## Tl3TmF6 (P21/c, no. 14)
ML-r²SCAN results
remark: without LO-TO splitting
ω_max(Γ): 448 cm^-1

## Sr2Hf3O8 (C2/m)
ML-r²SCAN results
remark: without LO-TO splitting
ω_max(Γ): 665 cm^-1

## AgZnInF6 (P-31c, no. 163)
ML-r2SCAN+U results
remark: without LO-TO splitting
ω_max(Γ): 485 cm^-1

## Ba11Ta2Pd5O25 (Cmc21, no. 36)
ML-r²SCAN results
remark: without LO-TO splitting
ω_max(Γ): 756 cm^-1

## Zn4CoNiF12 (P21)
ML-r2SCAN+U results
remark: without LO-TO splitting
ω_max(Γ): 528 cm^-1

## Ti6Mg6N (Fd-3m)
ML-r²SCAN results
remark: without LO-TO splitting
ω_max(Γ): 506 cm^-1

## Cu2Si18SnAs3P3 (Cm, no. 8)
ML-r²SCAN results
remark: without LO-TO splitting
ω_max(Γ): 507 cm^-1

## Na4IrSbO6 (C2)
ML-r²SCAN results
remark: without LO-TO splitting
ω_max(Γ): 601 cm^-1

## K2HfAs2 (P-4m2, no. 115)
ML-r2SCAN+rVV10 results
remark: without LO-TO splitting
ω_max(Γ): 236 cm^-1

## Mg4Ga2SiB2 (P-6m2, no. 187)
ML-r²SCAN results
remark: without LO-TO splitting
ω_max(Γ): 641 cm^-1

## ZnBe7O8 (C2, no. 5)
ML-HSE06 results
remark: without LO-TO splitting
ω_max(Γ): 905 cm^-1

## AgPSe (Pnma, no. 62)
ML-r²SCAN results
remark: without LO-TO splitting
ω_max(Γ): 452 cm^-1

## Hg3In2Te6 (C2, no. 5)
ML-r2SCAN+rVV10 results
remark: without LO-TO splitting
ω_max(Γ): 172 cm^-1

## Ti6O11(OCl)2 (C2/m)
ML-r²SCAN results
remark: without LO-TO splitting
ω_max(Γ): 1049 cm^-1

## MgInAlO4 (P4122, no. 91)
ML-r²SCAN results
remark: without LO-TO splitting
ω_max(Γ): 726 cm^-1

## NbCrP (Pnma, no. 62)
ML-r²SCAN results
remark: without LO-TO splitting
ω_max(Γ): 423 cm^-1

## Ga2GeO3 (Cmc21, no. 36)
ML-r²SCAN results
remark: without LO-TO splitting
ω_max(Γ): 731 cm^-1

## NdAg2Ge2 (I4/mmm, no. 139)
ML-r²SCAN results
remark: without LO-TO splitting
ω_max(Γ): 258 cm^-1

## yttrium hydroxide (P63/m, no. 176)
ML-r²SCAN results
remark: without LO-TO splitting
ω_max(Γ): 3775 cm^-1

## Cd2ZnSe3 (P1, no. 1)
ML-r2SCAN+rVV10 results
remark: without LO-TO splitting
ω_max(Γ): 218 cm^-1

## TlFeTe2 (I-4m2, no. 119)
ML-r2SCAN+rVV10 results
remark: without LO-TO splitting
ω_max(Γ): 221 cm^-1

## In2Ga2SiTe4 (P-4, no. 81)
ML-r2SCAN+rVV10 results
remark: without LO-TO splitting
ω_max(Γ): 368 cm^-1

## RbTiP2O7 (P21, no. 4)
ML-r2SCAN+U results
remark: without LO-TO splitting
ω_max(Γ): 1231 cm^-1

## Ca2RuO5 (P212121, no. 19)
ML-r²SCAN results
remark: without LO-TO splitting
ω_max(Γ): 775 cm^-1